Estimates, from a fitted model

# ML-estimated specific electrical resistance [microhm-centimetres]; ML-estimated bulk modulus [gigapascals]; ML-estimated enthalpy of formation ΔH_f [eV/atom]
IrSiTl = 140, 130, -0.21
LaNi2B2 = 58, 128, -0.48
EuTl5 = 42, 34.4, -0.24
HfBi = 90, 90, -0.44
Ce2Hf = 100, 34.9, -0.07
LaGa5Rh = 25, 91, -0.62
CePtIn3.51Zn0.49 = 41, 82, -0.63
RbBa3Tl = 130, 11.9, -0.29
Hf2Ti2Al4SiC6 = 44, 178, -0.69
LaRuIn2 = 71, 80, -0.49
TmFe12Si6 = 170, 183, -0.38
LaNbSb3 = 74, 83, -0.77
DyCrB4 = 77, 217, -0.70